Learned estimates of DFT results for known or invented materials (not simulated directly):

When amorphous Ta71Zr17Si12 oxide is calculated with ML-r2SCAN (remark: a learned potential made the glass), the static dielectric constant is 17. We ran ML-r2SCAN on the Sc impurity in Rh at T = 550 K and found that its free energy of segregation to grain boundaries is -0.5 eV. When a bilayer of Fe5P2S4 is calculated with ML-r²SCAN+rVV10 (remark: this method failed a lab check), the work of separation is 0.39 J/m². When amorphous Hf0.5Y0.5N1.17 in contact with GaN is calculated with ML-r²SCAN with hybrid band edges (remark: a learned potential made the glass; this method failed a lab check), the electron barrier is 0.3 eV. When amorphous Zr0.6Ti0.4O1.22N0.52 on GaN is calculated with ML-r²SCAN with hybrid band edges (remark: a learned potential made the glass; this method failed a lab check), the electron barrier is 0.3 eV. When Lu17Al6RuO36 (P1) is calculated with ML-HSE06, the estimated band gap is 2.7 eV. We ran ML-r²SCAN+U+rVV10 on PbCoPuO6 (P-31c) and found that its bulk modulus is 93 GPa. When ZnAlPbOF6 (Ima2) is calculated with ML-HSE06+D3, the formation energy is -2.7 eV/atom. When the AlGaAs (Al fraction 0.5625)/SiGe (Ge fraction 0.8125) heterojunction on a (110) GaAs substrate is calculated with ML-HSE06+SOC (remark: this method failed a lab check), the electron barrier from the first layer into the second is -0.3 eV. We ran ML-HSE06 on non-crystalline (SiO2)0.701(Ta2O5)0.24(La2O3)0.058 (remark: a learned potential made the glass) and found that its estimated gap with tail states is 5.2 eV. We ran ML-r2SCAN on ordered Sc0.125In0.875N (P3m1) and found that its electronic permittivity by r2SCAN is 7.6. We ran ML-HSE06 on interstitial hydrogen in ScSe2 (C2/m) (remark: further charges may be stable) and found that its transition level above valence band (+1/0) is 0.9 eV. We ran ML-r2SCAN on the Mg impurity in Al at T = 450 K and found that its free energy of segregation to grain boundaries is -0.3 eV. We ran ML-r2SCAN on a dilute W solute in zirconium (Im-3m) and found that its heat of solution from its element is 1.2 eV. We ran ML-r2SCAN on Mg3PtSi (P2_1/m) and found that its formation energy is -0.5 eV/atom. When Li4NbTe6Mo (Amm2) is calculated with ML-PBEsol, the resistivity at 300 K is 116 μΩ cm.